Calculated results with some random noise added

formula	case	functional	E(+1/0) - E_VBM [eV]
alpha-aluminium oxide	pair made of an O self-interstitial and an O self-interstitial	approximate HSE06	1.64